Learned estimates of DFT results for materials that may not exist (not simulated directly):

Calculations on Ga2Mg3La2 in C2/m with ML-r2SCAN yield a cohesive energy of 3.04 eV/atom. With ML-r2SCAN, we obtain for Ca5Mg9Zn6Sn2Rh in Immm a cohesive energy of 2.28 eV/atom. Calculations on Al3Cu in C2/m with ML-r2SCAN yield a cohesive energy of 3.77 eV/atom. With ML-r2SCAN, we obtain for Al2Sc3B3O12 in Ia-3d a cohesive energy of 6.87 eV/atom. Calculations on RhLi2SiTe2Se2 in Fmm2 with ML-r²SCAN+rVV10 yield a cohesive energy of 3.73 eV/atom. Calculations on SnBiPSe in Pmn21 with ML-r²SCAN+rVV10 yield a cohesive energy of 3.25 eV/atom. Calculations on TiAg3TlTe4 in C2/c with ML-r²SCAN+rVV10 yield a cohesive energy of 3.32 eV/atom. With ML-r²SCAN+rVV10, we obtain for PtMoSe5 in Cmcm a cohesive energy of 4.06 eV/atom.